{"compound": "SrLa7Te7Rh8S", "space_group": "Cm, no. 8", "method": "ML-r²SCAN", "largest principal plasma frequency [eV]": 2.21}